Within ML-r2SCAN, gallium iron germanide (Ga2FeGe) (P4/mmm, no. 123) is found to have an estimated bandgap of 0.0 eV.
Within an ML model of the study of adsorption in HSE06 (starting from r2SCAN's structures), the (010) surface of Ba2ZnP2 (Ibam) is found to have a HSE06 adsorption energy of CO of -0.4 eV.